Estimates, from a fitted model

In triclinic LuLiAs2S6 (P-1), ML-estimated band gap E_g is 2.3 eV.